These calculated values have been blurred a little, so none is exact

4H-SiC, Be–F defect pair (Be$_{Si}$–F$_{i}$) | approximate HSE06 (remark: Be_Si–F_i can rearrange into a lower defect) | transition level ε(0/1-) measured down from the CBM: 2.28 eV
HfZrO4 in Pc, Al on Hf's site next to Ga on Hf's site, an ordered alloy | approximate HSE06 (remark: some electrons of Al_Hf–Ga_Hf(-4) may be the host's own; Al_Hf–Ga_Hf(-4) may not be converged) | transition level ε(2-/4-) measured down from the CBM: 0.59 eV